| Formula | Symmetry | Case | Functional | Remark | Result |
|---|---|---|---|---|---|
| ZnHg8Cd7O16 | C2/m | (120) surface | ML-r2SCAN | - | ionization energy 5.23 eV |
| Cd4ZnS5 | I-4 | at 300 K | ML-r2SCAN | - | isotopically pure lattice thermal conductivity 9.1 W/(m K) |
| HfYS6 | Pm, #6 | - | ML-HSE06 | - | electronic permittivity 5.97 |
| MgFeGeB glass (atomic ratio Mg:Fe:Ge:B = 81:5:6:8) | - | - | ML-r2SCAN | a learned potential made the glass | formation energy 0.08 eV/atom |
| NbTiHfC3 | Imm2, #44 | (011) facet | ML-r2SCAN | - | surface energy 2.86 J/m² |
| BeGeAs2 | I-42d, #122 | (110) facet | ML-r2SCAN+rVV10 | - | ionization energy 5.31 eV |
| Rb5ThO4(OH) | C2/m | - | ML-HSE06 | - | electronic permittivity 2.79 |
| Au2Sr4BaO8 | I4/mmm, #139 | F replacing O | ML-DD-RSH-CAM | further charges may be stable | transition level above valence band (+1/0) 2.61 eV |
| amorphous GeSbTe (atomic ratio Ge:Sb:Te = 81:9:10) | - | - | ML-r2SCAN+D3 | a learned potential made the glass | formation energy -0.02 eV/atom |
| AlCa/a-ZrO2 | - | - | ML-r2SCAN | a learned potential made the glass | unrelaxed work of separation 2.67 J/m² |
| amorphous Ta57Nb30Y13 oxide | - | - | ML-r2SCAN+rVV10 | a learned potential made the glass | Young's modulus 84 GPa |
| WNb12O33 | C2, #5 | - | ML-r2SCAN | - | hole mass 6.2 m_e |
| GaAs/InAs0.0625P0.4375Sb0.5 on AlP0.375Sb0.625(110) | - | - | ML-HSE06 with spin–orbit coupling | this method failed a lab check | electron barrier from the first layer into the second 0.31 eV |
| interface between YGa6 and O-terminated diamond(111) | - | - | ML-r2SCAN with HSE06 band edges | this method failed a lab check | electron barrier 4.39 eV |
| hexagonal tungsten disulfide (0001) on top of rhombohedral NaHoS2(10-14) | - | - | ML-r2SCAN+rVV10 with HSE06 band edges | 4f levels left out | valence offset (film less substrate) 0.37 eV |
| rhombohedral Ba3As2O8(01-12) with a hexagonal palladium monotelluride (10-10) overlayer | - | - | ML-r2SCAN+rVV10 with HSE06 band edges | this method failed a lab check | electron barrier 3.35 eV |
| amorphous Si79Zr17Co4 oxide | - | - | ML-r2SCAN+rVV10 | a learned potential made the glass | Young's modulus 66 GPa |
| ZrO2 | P42/nmc | interstitial H | ML-r2SCAN with HSE06 band edges | further charges may be stable | transition level above valence band (+1/0) 4.34 eV |
| MoGaHfLa | P-1, #2 | - | ML-r2SCAN | - | plasma frequency 2.66 eV |
| interface between platinum silicide and gallium antimonide (001) | - | - | ML-r2SCAN | - | interface energy 0.48 J/m² |
| interface of potassium tantalate with LaScxLu1−xO3 (x = 0.75) grown on CaTiO3(001) | - | - | an ML model of a dielectric-dependent hybrid with spin–orbit coupling | this method failed a lab check | electron barrier from the first layer into the second 2.87 eV |
| PdCu on ZnSe(001) | - | - | ML-r2SCAN | - | interface energy 0.81 J/m² |
| amorphous As41Te36Se23 | - | - | ML-r2SCAN | a learned potential made the glass | static dielectric constant 19.1 |
| C14H8Cu2N6O | Fmm2, #42 | - | ML-r2SCAN | - | shear modulus 9.0 GPa |
| CaGeSiO5 | C2/c, #15 | Li replacing Ca | ML-r2SCAN with HSE06 band edges | further charges may be stable | transition level above valence band (0/-1) 1.56 eV |
| CoPS2 | C2/c, #15 | - | ML-r2SCAN+rVV10 | - | formation energy -0.31 eV per atom |
| potassium(110)/rutile-structured germanium dioxide (101) stack | - | - | ML-r2SCAN+rVV10 | this method failed a lab check | work of separation 1.48 J/m² |
| Cd(0001) on Si2N2O(110) (sinoite structure) | - | - | ML-r2SCAN+rVV10 | this method failed a lab check | work of separation 1.01 J/m² |
| amorphous Sr49Si37Ta14 oxide | - | - | an ML model of a learned potential | - | density 4.38 g/cm³ |
| Zn31SrO16Se16 | C2, #5 | (11-1) facet | ML-r2SCAN | - | surface energy 0.55 J/m² |
| ordered AgInSe1.5S0.5 | C2, #5 | calculated at 300 K | ML-r2SCAN+rVV10 | - | isotopically pure lattice thermal conductivity 0.52 W/(m K) |
| interface between scandium diboride and aluminum nitride (000-1) | - | - | ML-r2SCAN | - | interface energy 1.44 J/m² |